These notes report only estimates from a machine-learned model of what the named methods would give, not calculations or measurements. Some random noise has been added.

With surrogate r2SCAN, the interfacial dopant segregation energy for one zinc atom in place of a host Si atom at the interface of V₃Si (A15) on SiGe(001) (remark: an idealized interface) is -1.3 eV.
Density functional theory with surrogate HSE06 puts the complex binding energy (neutral pair from neutral constituents, isolated defects minus complex) for a Ti interstitial paired with Si at the Ga position (Ti_{i}–Si_{Ga}) in beta-gallium(III) oxide (No. 12) at -1.08 eV.
Based on surrogate r2SCAN, the segregation energy (final minus initial energy as the dopant leaves the semiconductor interior for the best interface site) for substitutional selenium on the Si site in the interfacial region of HfRu (relaxed from COD 1538250)/Si(110) (remark: an idealized interface) is estimated at -2.08 eV.
As for the Cr_{i}-S_{i} complex in zinc-blende SiGe (F-43m, no. 216, long-range-ordered alloy), the binding energy (positive if they attract) (between neutral defects) with surrogate HSE06 comes out at about 1.0 eV.
Surrogate HSE06 interstitial-to-cluster binding energy for the vanadium interstitial bound to a vacancy decorated with three Se on adjacent substitutional sites in Si (remark: all defects neutral): 1.1 eV.
The value we adopt for the surrogate HSE06 interstitial binding energy (relative to the existing neutral cluster and a distant neutral interstitial, positive if bound) of a vacancy with two Se on neighbouring lattice sites in diamond-cubic Ge (Fd-3m) after capturing the silver interstitial is 2.48 eV.
